La0.5Y0.5Al0.75In0.25O3/BaZr0.5Sn0.5O3 on AgTaO3(001) was studied in an ML model of a dielectric-dependent hybrid + spin-orbit coupling (remark: this method failed a lab check), where its electron barrier from the first layer into the second equals -0.30 eV.

a film of HfMo₂ on SiGe(110) was studied in ML-r2SCAN, where its interface energy equals 0.30 J/m².

NbC₂S [P2₁/m] was studied in ML-r2SCAN+rVV10, where its plasma frequency equals 4.02 eV.

Within ML-r2SCAN+U, B3Mn2RhO9 [P4/mmm] is found to have a shear modulus of 85 GPa.

Mg₄UTa₁₁W₅ [R3̄m] was studied in ML-r2SCAN, from the Fermi surface, where its mean plasma frequency equals 2.59 eV.

Within ML-r2SCAN, VGePtRh5 [P4/mmm] is found to have an estimated band gap of 0.00 eV.

Within ML-r2SCAN, Ra₄AsIrO₁₂ [Fddd] (remark: without LO-TO splitting) is found to have a highest zone-center phonon frequency of 819 cm⁻¹.

Within ML-HSE06, the (100) surface of In2TiO5 [Cmc21] (from the bulk band edges) is found to have an ionization potential of 7.49 eV.

Within ML-HSE06, the (11-20) surface of MgAlPSe [R3m] (from the bulk band edges) is found to have an ionization potential of 6.26 eV.

amorphous Mg52Al29Si19 oxide was studied in ML-HSE06 (remark: a learned potential made the glass), where its estimated gap with tail states equals 4.97 eV.

the cubic TiPtGe(110)/cubic Cu₃VS₄(100) heterojunction was studied in ML-r2SCAN+rVV10 with HSE06 band edges, where its valence offset (film less substrate) equals 1.00 eV.

A neutral Li vacancy defect (Vac_Li) in Li₃BiSe₃ [R3c] (Li-rich) was studied in ML-r2SCAN+rVV10, where its formation energy equals 2.80 eV.